Estimated by a model fitted to DFT

Compound & Method & Remark & Work of separation [J/m²] \\
\hline
P-6m2 WC(10-11) on Pmn21 Cu2ZnSiS4(010) & surrogate r²SCAN+rVV10 & this method failed a lab check: work of separation & 1.9 \\
Cmcm CaAg(010) on R3m NiS(10-11) & surrogate r²SCAN+rVV10 & - & 2.5 \\
ZrPtGe(100) deposited on Ni$_{3}$Si(100) & surrogate r²SCAN+rVV10 & - & 4.4 \\
P6/mmm YSi2(10-10) on Fm-3m SrF2(110) & surrogate r²SCAN+rVV10 & this method failed a lab check: work of separation & 0.3 \\
MgCu$_{2}$(100) deposited on AgYTe$_{2}$(001) & surrogate r²SCAN+rVV10 & this method failed a lab check: work of separation & 1.1 \\
ZrTe$_{2}$(0001) deposited on Hf$_{3}$Te$_{2}$(001) & surrogate r²SCAN+rVV10 & - & 0.3 \\
GeSe(100) deposited on Sb$_{2}$Se$_{3}$(100) & surrogate r²SCAN+rVV10 & - & 0.3 \\
Ni$_{3}$Se$_{2}$(10$\bar{1}$1) deposited on YPd$_{3}$(100) & surrogate r²SCAN+rVV10 & - & 2.4 \\
NdBO$_{3}$(101) deposited on HfO$_{2}$(001) (Pbca) & surrogate r²SCAN+rVV10 & - & 1.7 \\
Cmcm Nb2B3(010) on Pna21 ZnSiN2(010) & surrogate r²SCAN+rVV10 & this method failed a lab check: work of separation & 2.8 \\
NiSi$_{2}$(110) deposited on SrO(100) & surrogate r²SCAN+rVV10 & this method failed a lab check: work of separation & 1 \\
MoP(10$\bar{1}$0) deposited on SrS(100) & surrogate r²SCAN+rVV10 & this method failed a lab check: work of separation & 0.7 \\
Na$_{2}$PtO$_{2}$(011) deposited on YFeO$_{3}$(100) & surrogate r²SCAN+rVV10 & - & 1.3 \\
TiB(001) deposited on NdTe(100) & surrogate r²SCAN+rVV10 & - & 2.1 \\
PtS(112) deposited on RuAl$_{2}$(101) & surrogate r²SCAN+rVV10 & - & 2.7 \\
Al(110) deposited on CaCd$_{2}$Sb$_{2}$(0001) & surrogate r²SCAN+rVV10 & this method failed a lab check: work of separation & 0.9 \\
Ni(111)/fluorite-structured SrF$_{2}$(111) & surrogate r²SCAN+rVV10 & this method failed a lab check: a work of adhesion's change between two substrates & 0.5 \\
Ni(111)/M′-fergusonite-structured YTaO$_{4}$($\bar{1}$11) & surrogate r²SCAN+rVV10 & this method failed a lab check: a work of adhesion's change between two substrates & 1.3 \\
Pd$_{4}$Se(110) deposited on Cu$_{2}$SiSe$_{3}$(010) & surrogate r²SCAN+rVV10 & this method failed a lab check: work of separation & 2 \\
PrCd(111) deposited on Sr$_{2}$ZnN$_{2}$(001) & surrogate r²SCAN+rVV10 & this method failed a lab check: work of separation & 1.3 \\
ScSi(010) deposited on PdCu$_{3}$(110) & surrogate r²SCAN+rVV10 & - & 3.6 \\
ZrW$_{2}$(110) deposited on VTc(110) & surrogate r²SCAN+rVV10 & - & 5.3 \\
P63/mmc C(0001) on Fm-3m PbS(100) & surrogate r²SCAN+rVV10 & this method failed a lab check: work of separation & 0.4 \\
Nb$_{3}$Si$_{2}$(111) deposited on RuSb$_{2}$(010) & surrogate r²SCAN+rVV10 & this method failed a lab check: work of separation & 2.7 \\
CoSn(20$\bar{2}$1) deposited on LaB$_{6}$(111) & surrogate r²SCAN+rVV10 & - & 1.7 \\
Mo(110)/rock salt-structured HfN(110) & surrogate r²SCAN+rVV10 & this method has passed no lab check, and failed one on pairs that react & 4.2 \\
Ce(001)/B-ended aluminium diboride-structured YB$_{2}$(0001) & surrogate r²SCAN+rVV10 & this method has passed no lab check, and failed one on pairs that react & 5.9 \\
CoAl(110) on TaN-ended Ta2N(−12−11) (ε-Fe2N structure) & surrogate r²SCAN+rVV10 & this method has passed no lab check, and failed one on pairs that react & 3.9 \\
InTe(100) deposited on Hf(10$\bar{1}$0) & surrogate r²SCAN+rVV10 & - & 2.3 \\
FeSi(110) deposited on K$_{2}$Se$_{3}$(100) & surrogate r²SCAN+rVV10 & - & 1.7 \\
I4/mmm TiAl3(101) on Fm-3m ZrN(100) & surrogate r²SCAN+rVV10 & - & 2.2 \\
LaRh$_{2}$(100) deposited on Ni$_{3}$C(11$\bar{2}$3) & surrogate r²SCAN+rVV10 & - & 3.4 \\